{"formula": "ZnP₂O₆", "sg": "#60", "case": "V(P)", "xc": "ML-DFT-HSE06", "remark": "further charges may be stable", "(0/-1) charge transition level above the VBM [eV]": 2.62}
{"formula": "Ba₂CaWO₆", "sg": "#87", "case": "K(Ba)", "xc": "ML-r2SCAN with HSE06 band edges", "remark": "further charges may be stable", "(0/-1) charge transition level above the VBM [eV]": 0.96}
{"formula": "LiZn₂InO₄", "sg": "#19", "case": "Al(Li)", "xc": "ML-r2SCAN+rVV10 with HSE06 band edges", "remark": "further charges may be stable", "(0/-1) charge transition level above the VBM [eV]": 3.31}
{"formula": "C₆H₄CsBiO₃", "sg": "#14", "case": "V(H)", "xc": "ML-r2SCAN+rVV10 with HSE06 band edges", "remark": "further charges may be stable", "(0/-1) charge transition level above the VBM [eV]": 3.01}
{"formula": "Ca₄HfP₂Se₃", "sg": "#166", "case": "V(P)", "xc": "ML-DFT-HSE06", "remark": "further charges may be stable", "(0/-1) charge transition level above the VBM [eV]": 1.33}
{"formula": "K2Se", "sg": "Fm-3m", "case": "N on Se's site", "xc": "ML-r2SCAN+rVV10 with HSE06 band edges", "remark": "further charges may be stable", "(0/-1) charge transition level above the VBM [eV]": 2.78}
{"formula": "Sr4Ge3SnO12", "sg": "Cmc21", "case": "N on O's site", "xc": "ML-r2SCAN with HSE06 band edges", "remark": "further charges may be stable", "(0/-1) charge transition level above the VBM [eV]": 1.94}
{"formula": "ZnIn₂TeS₃", "sg": "#1", "case": "C(S)", "xc": "ML-DD-RSH-CAM", "remark": "further charges may be stable", "(0/-1) charge transition level above the VBM [eV]": 1.48}
{"formula": "Ca3In2As4", "sg": "C2/c", "case": "interstitial As", "xc": "ML-r2SCAN with HSE06 band edges", "remark": "further charges may be stable", "(0/-1) charge transition level above the VBM [eV]": 0.30}
{"formula": "ordered CsLiPSe₃", "sg": "#12", "case": "V(Se)", "xc": "ML-DFT-HSE06", "remark": "further charges may be stable", "(0/-1) charge transition level above the VBM [eV]": 2.41}
{"formula": "Bi₂TeS₂", "sg": "#160", "case": "Sn(Bi)", "xc": "ML-DFT-HSE06", "remark": "further charges may be stable", "(0/-1) charge transition level above the VBM [eV]": 0.60}
{"formula": "Sr₃P₄", "sg": "#43", "case": "Ge(P)", "xc": "ML-DFT-HSE06", "remark": "further charges may be stable", "(0/-1) charge transition level above the VBM [eV]": 0.79}